Estimates for ideal, clean interfaces

1. trigonal HfTe2(0001) covered by cubic TbHg(111): ML-predicted r2SCAN+rVV10 work of separation 1.49 J m⁻²
2. interface between Zn(0001) and Mo-terminated A15-type Mo3Si(001): ML-predicted r2SCAN+rVV10 (remark: this method has passed no lab check, and failed one on pairs that react) work of separation 2.98 J m⁻²
3. cubic AgBr(100) covered by cubic Si(100): ML-predicted r2SCAN+rVV10 work of separation 1.22 J m⁻²
4. β-PbF2(111) covered by monoclinic Ba2Bi2O5(10-1): ML-predicted r2SCAN+rVV10 work of separation 0.5 J m⁻²
5. tetragonal CuAlSe2(103) covered by α2-Ti3Al(0001): ML-predicted r2SCAN+rVV10 (remark: this method failed a lab check: work of separation) work of separation 2.29 J m⁻²
6. Pm-3m BaMoO3(100) on Pm-3m LaSn3(110): ML-predicted r2SCAN+rVV10 work of separation 1.83 J m⁻²
7. C15 NdMg2(100) covered by cubic TiN(100): ML-predicted r2SCAN+rVV10 work of separation 1.69 J m⁻²
8. tetragonal MnAl(001) covered by orthorhombic CrB(021): ML-predicted r2SCAN+rVV10 work of separation 6.38 J m⁻²
9. hexagonal CdSe(10-10) covered by cubic Mg2Sn(111): ML-predicted r2SCAN+rVV10 work of separation 0.7 J m⁻²
10. rock-salt NdN(100) covered by cubic IrP3(100): ML-predicted r2SCAN+rVV10 work of separation 1.69 J m⁻²
11. hexagonal BaAgP(10-10) covered by hexagonal BaAg5(10-10): ML-predicted r2SCAN+rVV10 (remark: this method failed a lab check: work of separation) work of separation 0.93 J m⁻²
12. Pmn21 Cu2HgSiS4(010) on Pmc21 AlGaN2(010) [wurtzite (10-10)]: ML-predicted r2SCAN+rVV10 work of separation 0.74 J m⁻²
13. defect chalcopyrite ZnAl2Se4(100) covered by L12 NbIr3(100): ML-predicted r2SCAN+rVV10 (remark: this method failed a lab check: work of separation) work of separation 2.42 J m⁻²
14. hexagonal Cr2AlC(0001) covered by α-Ga(001): ML-predicted r2SCAN+rVV10 work of separation 3.92 J m⁻²
15. orthorhombic AlInN2(100) [wurtzite (11-20)] covered by monoclinic BiO2(100): ML-predicted r2SCAN+rVV10 work of separation 1.71 J m⁻²
16. cubic SrO(100) covered by orthorhombic CuSbS2(001): ML-predicted r2SCAN+rVV10 work of separation 0.67 J m⁻²
17. interface between Cu3Au(111) and scheelite-type CaMoO4(001): ML-predicted r2SCAN+rVV10 (remark: this method failed a lab check: a work of adhesion's change between two substrates) work of separation 0.51 J m⁻²
18. monoclinic Sr2B2O5(001) covered by antifluorite Ir2P(110): ML-predicted r2SCAN+rVV10 (remark: this method failed a lab check: work of separation) work of separation 1.06 J m⁻²
19. cubic Rb2O(110) covered by hexagonal Pt2Ge(10-11): ML-predicted r2SCAN+rVV10 (remark: this method failed a lab check: work of separation) work of separation 1.47 J m⁻²
20. tetragonal KrF2(101) covered by orthorhombic Si2N2O(100): ML-predicted r2SCAN+rVV10 work of separation 2.76 J m⁻²
21. cubic Li3Sb(111) covered by CsCl-type PrHg(111): ML-predicted r2SCAN+rVV10 (remark: this method failed a lab check: work of separation) work of separation 1.17 J m⁻²
22. cubic HfW2(110) covered by B2 ErMg(100): ML-predicted r2SCAN+rVV10 work of separation 3.68 J m⁻²
23. P63/mmc MoTe2(0001) on P-3m1 Mg3Nb6O11(10-10): ML-predicted r2SCAN+rVV10 work of separation 0.56 J m⁻²
24. cubic NaBr(100) covered by tetragonal SrNb4O6(001): ML-predicted r2SCAN+rVV10 (remark: this method failed a lab check: work of separation) work of separation 1.03 J m⁻²